Surrogate-model predictions

monoclinic zirconium oxide in P2_1/c, Ba dopant on a Zr site complexed with a Sb dopant on a Zr site (Ba_Zr–Sb_Zr) | ML-HSE06 | binding energy (positive if they attract) (between neutral defects): 2.8 eV
sapphire (aluminium oxide), Li dopant on an Al site complexed with an O vacancy defect (Li_Al–v_O) | ML-HSE06 | binding energy (positive if they attract) (Fermi level at mid-gap): 2.03 eV
bixbyite In2O3 in Ia-3, Ca on In's site next to Ti on In's site | surrogate HSE06 | binding energy (positive if they attract) (Ca_In(-1) + Ti_In(+1) → Ca_In–Ti_In(0)): 0.57 eV
HfZrO4 in Pc, Zn on Hf's site next to a vacancy of O, an ordered alloy | ML-HSE06 | binding energy (positive if they attract) (Fermi level at the conduction band's bottom): 0.56 eV
argutite (germanium oxide), Ga dopant on an O site complexed with a K dopant on a Ge site (Ga_O–K_Ge) | ML-estimated HSE06 | binding energy (positive if they attract) (between neutral defects): 6.23 eV
monoclinic hafnium dioxide in P2_1/c, As dopant on a Hf site complexed with a Sr dopant on a Hf site (As_Hf–Sr_Hf) | ML-predicted HSE06 | binding energy (positive if they attract) (As_Hf(+1) + Sr_Hf(+1) → As_Hf–Sr_Hf(+2)): 0.71 eV
3C-SiC in F-43m, Be on Si's site next to interstitial H | estimated HSE06 | binding energy (positive if they attract) (Be_Si(-2) + H_i(+1) → Be_Si–H_i(-1)): 2.84 eV
wurtzite ZnO in P63mc, C on Zn's site next to Te on O's site | estimated HSE06 | binding energy (positive if they attract) (C_Zn(+2) + Te_O(0) → C_Zn–Te_O(+2)): 1.28 eV
IGZO in P2/m, La dopant on a Zn site complexed with a Na dopant on a Zn site (La_Zn–Na_Zn), an ordered alloy | ML-estimated HSE06 | binding energy (positive if they attract) (La_Zn(+1) + Na_Zn(0) → La_Zn–Na_Zn(+1)): 0.2 eV
α-SnO in P4/nmm, Al on Sn's site next to Re on Sn's site | surrogate HSE06 | binding energy (positive if they attract) (Al_Sn(-1) + Re_Sn(+2) → Al_Sn–Re_Sn(+1)): 0.63 eV
wurtzite aluminum nitride in P6_3mc, Ba dopant on an Al site complexed with an Al vacancy defect (Ba_Al–v_Al) | ML-HSE06 | binding energy (positive if they attract) (Ba_Al(+1) + v_Al(+1) → Ba_Al–v_Al(+2)): 2.62 eV
alpha-quartz silicon dioxide in P3_221, N dopant on an O site complexed with a Zn dopant on a Si site (N_O–Zn_Si) | ML-predicted HSE06 | binding energy (positive if they attract) (N_O(0) + Zn_Si(-1) → N_O–Zn_Si(-1)): 1.82 eV
wurtzite gallium(III) nitride, Cd dopant on a Ga site complexed with an Y dopant on a Ga site (Cd_Ga–Y_Ga) | ML-predicted HSE06 | binding energy (positive if they attract) (Fermi level at mid-gap): 0.01 eV
diamond-cubic germanium in Fd-3m, Zn substitutional complexed with a Zn substitutional (Zn_Ge–Zn_Ge) | ML-HSE06 | binding energy (positive if they attract) (Fermi level at mid-gap): -1.01 eV
monoclinic gallia, Ge dopant on a Ga site complexed with interstitial F (Ge_Ga–F_i) | estimated HSE06 | binding energy (positive if they attract) (Fermi level at mid-gap): 0.49 eV
zinc-blende GaAs in F-43m, Te on As's site next to interstitial Co | estimated HSE06 | binding energy (positive if they attract) (Fermi level at the conduction band's bottom): -0.22 eV